Compound & Case & Method & Impurity solution energy relative to its pure element [eV] \\
\hline
W & dilute Al impurity & ML-DFT-r2SCAN & 0.02 \\